We used a machine-learned model to estimate what the named method would give for every value below; these are not calculations or measurements. Some random noise has been added.

For the (Nb_Ge–N_i) defect complex in zincblende SiGe (F-43m, chemically ordered alloy), the binding energy Eb (neutral pair from neutral constituents, positive means attraction) expected from estimated HSE06 is 3.0 eV.
According to estimated HSE06, the incremental binding energy (separate cluster and interstitial minus the combined complex, all neutral) for a cluster of two Sb substituted next to a vacancy in silicon with an extra Cl atom between lattice sites attached equals 3.3 eV.
Within estimated HSE06, the incremental binding energy (separate cluster and interstitial minus the combined complex, all neutral) for an interstitial N atom attached to a monovacancy with one Al substituted in its first shell in diamond cubic Si comes to about 4.19 eV.
At the estimated HSE06 level, the attachment energy (one extra neutral interstitial joining a neutral cluster, positive if bound) for a dopant-vacancy complex of composition Mg4V in diamond-cubic Ge (No. 227) after capturing interstitial Zn is 3.13 eV.
In this work, the interstitial trapping energy (energy before capture minus energy after, neutral charge states throughout) for an extra O atom between lattice sites bound to a vacancy whose nearest neighbours include three Mg in diamond-cubic Ge (Fd-3m) at the estimated HSE06 level is 4.2 eV.
When the complex formed by a substitutional Mn impurity at the Si site and a substitutional Ga impurity at the Ge site in zinc blende Si<sub>0.5</sub>Ge<sub>0.5</sub> (F-43m, an ordered alloy) is treated with estimated HSE06, the E<sub>bind</sub> (> 0 is attractive) for neutral defects is 0.15 eV.
For a pair made of a Mg substitutional and a Fe interstitial in Ge (germanium), the complex binding energy (neutral pair from neutral constituents, positive if bound) expected from estimated HSE06 is about 1.5 eV.
Note that the estimated HSE06 binding energy (positive if they attract) (between neutral defects) for Al on Ge's site next to Te on Ge's site in diamond-cubic Ge (Fd-3m) is about 1.6 eV.
Going by estimated HSE06, the association energy for neutral pair from neutral constituents (positive means attraction) for As on Si's site next to Nb on Si's site in diamond cubic Si (Fd-3m) should be 0.7 eV.
Estimated complex binding energy (positive if bound) for neutral defects for fluorine on a lattice site adjacent to interstitial vanadium in diamond-cubic Ge (estimated HSE06): 2.3 eV.
Based on estimated HSE06, the cumulative binding energy for the vacancy-dopant cluster AsTeV in diamond-cubic Ge (Fd-3m) (remark: all defects neutral) is estimated at 3.79 eV.
For Mn on Si's site next to interstitial vanadium in diamond cubic Si (Fd-3m), estimated HSE06 gives the pair binding energy (neutral defects, isolated defects minus complex) as 2.5 eV.
System: a substitutional Co atom complexed with Li in an interstitial position in diamond-cubic germanium (Fd-3m); functional: estimated HSE06; complex binding energy (positive if bound) for neutral defects: about 1.34 eV.
